Task: estimate the ML-r²SCAN result for BiPt₉Ti₂ (space group P4/mmm).
Answer: intraband plasma frequency 2.3 eV

Task: estimate the ML-r²SCAN result for Y2RhIrAs2 (space group Pmc21).
Answer: intraband plasma frequency 2.1 eV

Q: What does ML-r2SCAN+U give for Cr₃MnNa₃O₈ (space group Cmm2)?
A: The hole eff. mass is 7 m_e.

Task: estimate the ML-r²SCAN result for AlGa₂PdSi₂Y₃ (space group Amm2).
Answer: intraband plasma frequency 3.2 eV